Estimates, from a fitted model

ML-estimated mean atomic volume of Na2PHO4 is 11.51 Å³/atom at RT.